compound; theory; remark; dens. [g/cc]
a-Ag14Ga9Se77; ML-r2SCAN+rVV10; a learned potential made the glass; 5.15
a-(In2O3)0.324(SnO2)0.514(GeO2)0.135(Al2O3)0.027; ML-r2SCAN+rVV10; a learned potential made the glass; 6.44
Co80P12C8 amorphous alloy; ML-DFT-r2SCAN; a learned potential made the glass; 8.21
a-(SiO2)0.761(Ta2O5)0.08(B2O3)0.057(BaO)0.102; ML-r2SCAN+rVV10; a learned potential made the glass; 3.34
amorphous Hf47Al34Zr19 oxide; ML-r2SCAN+rVV10; a learned potential made the glass; 6.97
a-(Ga2O3)0.307(Al2O3)0.268(SiO2)0.268(WO3)0.157; ML-r2SCAN+rVV10; a learned potential made the glass; 4.16
a-Ga27Ge21Se52; ML-r2SCAN+rVV10; a learned potential made the glass; 4.82
amorphous P67In33 oxide; ML-r2SCAN+rVV10; a learned potential made the glass; 3.68
a-(SiO2)0.699(Al2O3)0.16(Li2O)0.067(BaO)0.074; ML-r2SCAN+rVV10; a learned potential made the glass; 2.63
a-(Y2O3)0.379(ZrO2)0.621; ML-r2SCAN+rVV10; a learned potential made the glass; 5.31
a-Al₃₁.₁Si₃.₁Hf₂.₇La₁.₉O₆₁.₂; ML-r2SCAN+rVV10; a learned potential made the glass; 3.88
a-Ga18Si42Te26Se14; ML-r2SCAN+rVV10; a learned potential made the glass; 4.19
a-Fe54Si16P30; ML-DFT-r2SCAN; a learned potential made the glass; 6.13
a-(MgO)0.83(Ga2O3)0.099(In2O3)0.07; ML-r2SCAN+rVV10; a learned potential made the glass; 4.03
a-(WO3)0.624(Ta2O5)0.176(ZrO2)0.2; ML-r2SCAN+rVV10; a learned potential made the glass; 5.91
a-Sb28Se35S37; ML-r2SCAN+rVV10; a learned potential made the glass; 4.29
a-(Al2O3)0.449(TiO2)0.425(La2O3)0.126; ML-r2SCAN+rVV10; a learned potential made the glass; 4.04
amorphous Mg66Hf34 oxide; ML-r2SCAN+rVV10; a learned potential made the glass; 5.90
a-Hf0.62Zr0.38O1.021N0.653; ML-r2SCAN+rVV10; a learned potential made the glass; 8.32
Fe51Zr15Ni10B24 amorphous alloy; ML-DFT-r2SCAN; a learned potential made the glass; 7.18
a-(GeO2)0.763(WO3)0.161(In2O3)0.075; ML-r2SCAN+rVV10; a learned potential made the glass; 4.50
amorphous Bi75Y20Ti5 oxide; ML-r2SCAN+rVV10; a learned potential made the glass; 7.64
a-Ge4Te61Se35; ML-r2SCAN+rVV10; a learned potential made the glass; 5.27
amorphous Al45Hf35Si17Sr3 oxynitride with 5% N; ML-r2SCAN+rVV10; a learned potential made the glass; 5.60